# Surrogate-model predictions for real and hypothetical materials (not simulated directly)

[ML-r2SCAN+rVV10] Ba2SbI (space group Fd-3m), (210) surface: ionization potential = 3.24 eV
[ML-r²SCAN] Sr3LaV3O12 (space group Cm, no. 8): mean electron mass = 5.1 electron masses
[ML-r²SCAN] CsYGeS4 (space group P21): mean lattice thermal conductivity with one isotope of each element at 300 K by the Boltzmann equation in r2SCAN = 1.00 W/(m K)
[ML-r2SCAN with hybrid band edges] amorphous Mg0.7Lu0.3O1.15 on GaSb (remark: a learned potential made the glass; this method failed a lab check): electron barrier = 2.03 eV
[ML-r²SCAN] As4SnNBi (space group Cmcm, no. 63): predicted band gap = 0.00 eV
[ML-HSE06] Zn2GaBiAs2S2 (space group C2): predicted band gap = 1.05 eV
[an ML model of a dielectric-dependent hybrid + spin-orbit coupling] BaTiO3/Sr0.5Pb0.5ZrO3 on SrHf0.5Ti0.5O3(001) (remark: this method failed a lab check): electron barrier from the first layer into the second = 1.61 eV
[ML-r²SCAN] amorphous Si74Sr23Sc3 oxide (remark: a learned potential made the glass): formation energy = -3.04 eV/atom
[ML-r²SCAN] Zn5PdAu4 (space group P4/mmm): bulk modulus = 137 GPa
[ML-r2SCAN with HSE06 band edges] PtSn4 on Si(111), with segregated Sn (remark: this method failed a lab check): electron barrier = 0.64 eV
[ML-r²SCAN] YMg3 (space group R-3m, no. 166): plasma frequency = 3.78 eV
[ML-HSE06] AgGa5Se8 (space group P-42m, no. 111): predicted band gap = 1.42 eV
[ML-r2SCAN+U and HSE06] Na15Li5Al4Cl8F24 (space group Cmmm, no. 65): electronic permittivity = 2.07
[ML-r2SCAN on a learned potential's paths] La2MnAl8FeAu (space group P-6m2, no. 187), Al_i diffusion, path: the easiest: migration barrier = 0.54 eV
[ML-HSE06] CaFeSiO5(110) slab (space group C2, no. 5), from the bulk band edges: ionization potential = 7.61 eV
[ML-r2SCAN+rVV10] Sn2MoO4 (space group P1, no. 1): bulk modulus = 53 GPa
[ML-r2SCAN+rVV10 with HSE06 band edges] rhombohedral MoS2(0001)/ZnF2(100) interface: valence offset (film less substrate) = 4.45 eV
[ML-r2SCAN+rVV10] RuAl(110) on YVO4(110) (zircon structure) (remark: this method failed a lab check): work of separation = 1.10 J/m²
[ML-HSE06 + spin-orbit coupling] CdS0.375Se0.625/In0.1875Al0.8125As0.4375Sb0.5625 on InAs(001) (remark: this method failed a lab check): hole barrier from the first layer into the second = -1.13 eV
[ML-r²SCAN] KCuCr4S8(11-1) slab (space group P1, no. 1): surface energy = 0.47 J/m²
[ML-r2SCAN+rVV10] Sc2SiTe4 (space group Fd-3m): predicted band gap = 0.08 eV
[ML-r²SCAN] Ba2PbTiO6(101) slab (space group Cm, no. 8): ionization potential = 5.19 eV
[ML-HSE06 + spin-orbit coupling] Mg0.125Zn0.875O/In0.125Ga0.875N heterojunction on AlN(0001) (remark: this method failed a lab check): electron barrier from the first layer into the second = -0.18 eV
[ML-HSE06] Ba2SeBi2 (space group C2/m, no. 12): predicted band gap = 0.00 eV
[ML-r²SCAN] MnPt3In4 (space group P3m1, no. 156): shear modulus = 36.6 GPa
[ML-r2SCAN with HSE06's shift] a-Al0.4Hf0.36Zr0.24O0.72N0.72 (remark: a learned potential made the glass; this method failed a lab check): predicted Tauc gap = 3.43 eV
[ML-RPBE] LaMg2Pd (space group Cmcm), (010) surface: adsorption energy of CO by RPBE = -1.38 eV
[ML-r2SCAN+rVV10] As2O5(100)/ZrC(100) junction (remark: this method failed a lab check): work of separation = 2.09 J/m²
[ML-r²SCAN] Ti3NiN (space group Cmcm): shear modulus = 103 GPa
[ML-r2SCAN+U] Mn2Fe9B3TeO21 (space group Pm, no. 6): hole mass = 4.9 m_e
[ML-HSE06 + spin-orbit coupling] GaAs0.9375P0.0625/Si0.6875Ge0.3125 heterojunction on Si(001) (remark: this method failed a lab check): hole barrier from the first layer into the second = 0.15 eV
[ML-r²SCAN] AlRu/a-Al2O3 stack, with 7 O/nm² at the interface (remark: a learned potential made the glass; this method failed a lab check): effective work function = 4.56 eV